# Values estimated by a neural network for materials that may not exist (not first-principles results)

| Formula | Space group | System | Functional | Ionization energy [eV] |
|---|---|---|---|---|
| Sr2BeWO6(10-1) slab | P2_1/c, no. 14 | from the bulk band edges | ML-r²SCAN | 6.7 |